{"formula": "1L-antimonene in contact with Pt3Sn(111)", "xc": "ML-r2SCAN+rVV10 with HSE06 band edges", "remark": "this method failed a lab check", "electron barrier [eV]": 0.82}
{"formula": "Ti5VGa6", "sg": "Immm, orthorhombic", "xc": "ML-r2SCAN, quasi-harmonic to first order", "mean linear thermal expansion at 300 K by r2SCAN [10⁻⁶/K]": 10.8}
{"formula": "LuErO3", "sg": "Pnma", "case": "at 300 K", "xc": "ML-DFT-r2SCAN", "isotopically pure lattice thermal conductivity [W/(m K)]": 1.86}
{"formula": "LuPt3", "sg": "Pm-3m", "case": "(310) surface", "xc": "ML-DFT-r2SCAN", "work function [eV]": 4.39}
{"formula": "ZnH18C12N4O7", "sg": "P-421m", "case": "temperature: 300", "xc": "ML-r2SCAN+rVV10", "mean lattice thermal conductivity with one isotope of each element at 300 K by the Boltzmann equation in r2SCAN [W/(m K)]": 1.45}
{"formula": "Y2LiPt2In3", "sg": "Amm2, orthorhombic", "xc": "ML-DFT-r2SCAN", "plasma frequency [eV]": 4.11}
{"formula": "a-Se-Si-In-Y (16 at.% Si, 14 at.% In and 6 at.% Y, balance Se)", "xc": "ML-DFT-r2SCAN", "remark": "a learned potential made the glass", "static dielectric constant": 11.0}
{"formula": "TbHg(110) with a hexagonal lanthanum(0001) overlayer", "xc": "ML-r2SCAN+rVV10", "remark": "this method failed a lab check", "work of separation [J/m²]": 1.94}
{"formula": "NaHoSe2", "sg": "R-3m, rhombohedral", "case": "(0001) slab", "xc": "ML-DFT-r2SCAN", "surface energy [J/m²]": 0.48}
{"formula": "AcAgP2S6 in bilayer form", "xc": "ML-r2SCAN+rVV10", "remark": "this method failed a lab check", "work of separation [J/m²]": 0.256}
{"formula": "LiMn16O32", "sg": "Pm", "xc": "ML-r2SCAN+U", "estimated band gap [eV]": 0.49}
{"formula": "Cs3Er2Cl9", "sg": "R-3c", "xc": "ML-DFT-HSE06", "electronic permittivity": 2.75}